Output of a DFT surrogate (not calculations).

* Tb2O2Te(103)/Si(110) heterostructure, fit 2: ML-r2SCAN+rVV10 with HSE06 band edges (remark: 4f levels left out) valence-band edge of the film above that of the substrate -0.73 eV
* R-3m RbSmS2(0001) on P21/c Ba3As14(010): ML-r2SCAN+rVV10 with HSE06 band edges (remark: 4f levels left out) valence-band edge of the film above that of the substrate 0.84 eV